Q: What does ML-r2SCAN+rVV10 give for amorphous Zr57Y27La16 oxide (remark: a learned potential made the glass)?
A: The energy of formation ΔE_f is -3.75 eV/atom.